the β-(InxGa1−x)2O3 (x = 0.25)/β-AlxIn1−xGaO3 (x = 0.75) heterojunction on β-Al0.25Ga1.75O3(−201) was studied in an ML model of a dielectric-dependent hybrid+SOC (remark: this method failed a lab check), where its electron barrier from the first layer into the second equals 0.7 eV. Within ML-HSE06 hybrid DFT, Li3Al2GaSi6O18 in P21/c is found to have a predicted band gap of 6.7 eV. Within ML-r2SCAN meta-GGA, GaHo2Se in P4/nmm (remark: 4f levels left out) is found to have a predicted band gap of 0.0 eV. Within ML-HSE06 hybrid DFT, GeVO5Br in P-1 is found to have an electronic permittivity of 4.7. The (100) surface of Lu2MgO4 in Fd-3m was studied in ML-RPBE, where its adsorption energy of H by RPBE equals 0.5 eV. Within ML-r²SCAN+rVV10, amorphous hafnium zirconium oxynitride (Zr/(Hf+Zr) = 0.34, N/(N+O) = 0.39) (remark: a learned potential made the glass) is found to have a formation energy of -2.9 eV/atom. Within ML-HSE06+SOC, the InxGa1−xAs (x = 0.5625)/Al0.5Ga0.5As0.25Sb0.75 heterojunction on InP(001) (remark: this method failed a lab check) is found to have a hole barrier from the first layer into the second of -0.4 eV. Within ML-r²SCAN+rVV10, a KBrO3 (11-20)/CaO (100) junction (remark: this method failed a lab check) is found to have a work of separation of 0.4 J/m².